According to ML-r²SCAN, Y8MnNi2Pt4Rh3 (No. 166) has an interband contribution to ε_2 at 0.75 eV of 45.9.
According to ML-r²SCAN, LiHgPb2 (No. 166) has a DOS at E_F with SOC of 0.396 per eV per atom.